Estimates, from a fitted model

For each compound: ML-estimated average volume per atom [Å³/atom]; ML-estimated heat conductivity [W/(cm K)]; ML-estimated Debye characteristic temperature [kelvin]; ML-estimated bulk modulus [GPa]
Co3Sb | 13.34 0.133 330 133
PrP5 | 21.2 0.0344 320 51
Lu6Sn4O17 | 12.49 0.0271 420 179
Pb2SeI2 | 35.7 0.00448 130 24.5
Hf4Zn5C6 | 12.43 0.155 410 166
Ba2CuO3 | 17.09 0.0199 330 95
LaMgRu | 22.8 0.0426 200 62
K2Tm2B2TeO10 | 12.83 0.0173 430 108